Estimates for ideal, clean interfaces

compound & method & remark & work of separation [J/m²] \\
\hline
Hf$_{2}$Si(001) (I4/mcm) covered by YP(100) (Fm$\bar{3}$m) & surrogate r²SCAN+rVV10 & - & 2.61 \\
P63/mmc Ru(10-10) on P6/mmm ZrB2(0001) & surrogate r²SCAN+rVV10 & - & 5.84 \\
GeF$_{2}$(011) (P2$_{1}$2$_{1}$2$_{1}$) covered by TaB(010) (Cmcm) & surrogate r²SCAN+rVV10 & this method failed a lab check: work of separation & 3.31 \\
P63/mmc Ti2AlC(0001) on P63/mmc Re(10-11) & surrogate r²SCAN+rVV10 & - & 5.77 \\
Hf$_{2}$Si(101) (I4/mcm) covered by ZrB$_{12}$(100) (Fm$\bar{3}$m) & surrogate r²SCAN+rVV10 & - & 4.28 \\
SrSn(010) (Cmcm) covered by ScPt(110) (Pm$\bar{3}$m) & surrogate r²SCAN+rVV10 & - & 1.44 \\
MgI$_{2}$(01$\bar{1}$1) (P$\bar{3}$m1) covered by CrB(111) (Cmcm) & surrogate r²SCAN+rVV10 & this method failed a lab check: work of separation & 0.73 \\
WB(001) (I4$_{1}$/amd) covered by TaB(010) (Cmcm) & surrogate r²SCAN+rVV10 & - & 7.06 \\
PdAs$_{2}$(100) (Pa$\bar{3}$) covered by PrCd(100) (Pm$\bar{3}$m) & surrogate r²SCAN+rVV10 & - & 2.83 \\
Pnma Cr3C2(001) on Fm-3m Au(110) & surrogate r²SCAN+rVV10 & - & 3.08 \\
Fd-3m YNi2(110) on I4/mmm In(001) & surrogate r²SCAN+rVV10 & - & 2.63 \\
YAlO$_{3}$(110) (Pnma) covered by Pt(111) (Fm$\bar{3}$m) & surrogate r²SCAN+rVV10 & this method failed a lab check: work of separation & 1.28 \\